Neural-network predictions for materials that may not exist:

- Ti2MnFeRuCu [Pmm2]: ML-r²SCAN largest atom-resolved magnetic moment 3.3 Bohr magnetons
- triclinic SbI4 [P-1, No. 2]: ML-r2SCAN+rVV10 shifted to the HSE06 gap long-wavelength limit of the optical refractive index n∞ 2.7
- tetragonal cobalt chromium selenide CoCr3Se6 [I41/amd, No. 141]: ML-r²SCAN Im ε_inter at ħω = 0.75 eV 11
- Cs2Ti(VO4)2 [R-3m]: ML-r²SCAN density 3.9 g/cm^3
- monoclinic barium strontium aluminum arsenide Ba2SrAl2As4 [C2/m, No. 12], Sr-on-Ba antisite, at the chemical potential limit most favorable to the defect: ML-r2SCAN+rVV10 with HSE06 band edges (remark: further charges may be stable) defect formation energy at the valence band maximum (q = 0) 0.1 eV
- cubic strontium palladium titanium oxide SrPd3Ti4O12 [I23, No. 197]: ML-r²SCAN density 6.0 g/cm^3
- cubic intermetallic LaV2Ir20 [Fd-3m, No. 227]: ML-r²SCAN Im ε_inter at ħω = 3 eV 22
- orthorhombic MgSiN2 [Pna21, No. 33], neutral N monovacancy, nitrogen chemical potential at its upper limit: ML-r²SCAN formation energy before geometry optimization 6 eV
- tetragonal intermetallic MnFe5Al6 [I41/acd, No. 142]: ML-r²SCAN worst-axis resistivity scaling figure of merit ρ0 × λ 27 ×10⁻¹⁶ Ω m²
- Mg3Cr5O4(BO3)4 [P1]: ML-r2SCAN+U energy offset of the next same-spin conduction band 0.1 eV
- RbCa4(ScO3)3 [Ama2]: ML-r²SCAN largest thickness-shear coupling k² 1 %
- Zr2Ti6Mn11Nb2 [P-1]: ML-r²SCAN phonon band centre 189 cm⁻¹
- orthorhombic intermetallic Mn2CoMg [Pmm2, No. 25]: ML-r²SCAN average imaginary part of the interband relative permittivity (800–2500 nm) 30
- cubic SbRhCuAu [Pn-3m, No. 224]: ML-r²SCAN Im ε_inter at ħω = 0.5 eV 43
- hexagonal Co2Fe3ZnSi2O12 [P63/mmc, No. 194]: ML-r2SCAN+U+rVV10 density 4.7 g/cm^3
- tetragonal CuGa2Zn4Zr4Ca4 [P4mm, No. 99]: ML-r²SCAN magnetic moment 0.00 Bohr magnetons per atom